Machine-learning estimates, not calculations

HfN(100) [Fm-3m]/MnIr(112) [P4/mmm] by surrogate r²SCAN+rVV10 → work of separation 3.08 J/m²
Cu3Au(111) on Sr-ended SrMoO3(001) (cubic perovskite structure) by surrogate r²SCAN+rVV10 (remark: this method has passed no lab check, and failed one on pairs that react) → work of separation 1.27 J/m²
Nb(110) on CaZrO3(001) (orthorhombic perovskite structure) by surrogate r²SCAN+rVV10 (remark: this method failed a lab check: a work of adhesion's change between two substrates) → work of separation 1.96 J/m²
CoSn2(100) [I4/mcm]/ScRh3(111) [Pm-3m] by surrogate r²SCAN+rVV10 → work of separation 2.67 J/m²
ZrB2(11-20) [P6/mmm]/PdSi(101) [Pnma] by surrogate r²SCAN+rVV10 → work of separation 3.24 J/m²
HfTe3(001) [P21/m]/Pd(111) [Fm-3m] by surrogate r²SCAN+rVV10 → work of separation 1.86 J/m²
Fm-3m ScN(100) on Fm-3m RbI(100) by surrogate r²SCAN+rVV10 → work of separation 0.29 J/m²
VNi3(001) [I4/mmm]/ZnS(100) [F-43m] by surrogate r²SCAN+rVV10 (remark: this method failed a lab check: work of separation) → work of separation 2.63 J/m²
Sr(001) on BaSO4(100) (baryte structure) by surrogate r²SCAN+rVV10 (remark: this method failed a lab check: a work of adhesion's change between two substrates) → work of separation 0.9 J/m²
Ag2ZnSnS4(001) [I-42m]/LiBr(100) [Fm-3m] by surrogate r²SCAN+rVV10 → work of separation 0.45 J/m²
Rh2P(110) [Fm-3m]/Tl2PtCl6(110) [Fm-3m] by surrogate r²SCAN+rVV10 (remark: this method failed a lab check: work of separation) → work of separation 0.78 J/m²
Co2MnGa(110) [Fm-3m]/Cs2PtCl6(110) [Fm-3m] by surrogate r²SCAN+rVV10 (remark: this method failed a lab check: work of separation) → work of separation 0.84 J/m²
MgAu(110) [Pm-3m]/LaPb3(110) [Pm-3m] by surrogate r²SCAN+rVV10 → work of separation 1.33 J/m²
V3Sn(110) [Pm-3n]/NbSe3(001) [P21/m] by surrogate r²SCAN+rVV10 → work of separation 3.66 J/m²
Pt2Ge(10-10) [P-62m]/HgCdO2(100) [C2/m] by surrogate r²SCAN+rVV10 (remark: this method failed a lab check: work of separation) → work of separation 1.83 J/m²
SrNbO3(010) [Pnma]/Si3Ge(110) [P-4m2] [diamond structure (100)] by surrogate r²SCAN+rVV10 (remark: this method failed a lab check: work of separation) → work of separation 2.13 J/m²
PbTe(110) [Fm-3m]/ZnF2(110) [P42/mnm] by surrogate r²SCAN+rVV10 → work of separation 0.59 J/m²
V(100) [Im-3m]/MgAl2C2(0001) [P-3m1] by surrogate r²SCAN+rVV10 (remark: this method failed a lab check: work of separation) → work of separation 2.81 J/m²
YSi2(001) [I41/amd]/ThOTe(001) [P4/nmm] by surrogate r²SCAN+rVV10 (remark: this method failed a lab check: work of separation) → work of separation 0.66 J/m²
Ni2Si(101)–Ni(111) interface by surrogate r²SCAN+rVV10 (remark: this method has passed no lab check, and failed one on pairs that react) → work of separation 4.28 J/m²
ScSi(010) [Cmcm]/MgGeAs2(100) [I-42d] by surrogate r²SCAN+rVV10 (remark: this method failed a lab check: work of separation) → work of separation 1.79 J/m²
Fm-3m Pd(110) on Fm-3m Ba2MgWO6(110) by surrogate r²SCAN+rVV10 (remark: this method failed a lab check: work of separation) → work of separation 1.37 J/m²
Li2Te(111) [Fm-3m]/Pr2O2Se(01-11) [P-3m1] by surrogate r²SCAN+rVV10 → work of separation 0.56 J/m²
Zr5Si3(10-10) [P63/mcm]/V(110) [Im-3m] by surrogate r²SCAN+rVV10 → work of separation 4.3 J/m²